Estimates for ideal, clean interfaces

| compound | functional | remark | ideal work of separation [J/m²] |
|---|---|---|---|
| rock salt-structured ZrN (110)–Ba (110) interface | ML-r2SCAN+rVV10 | this method has passed no lab check, and failed one on pairs that react | 2.04 |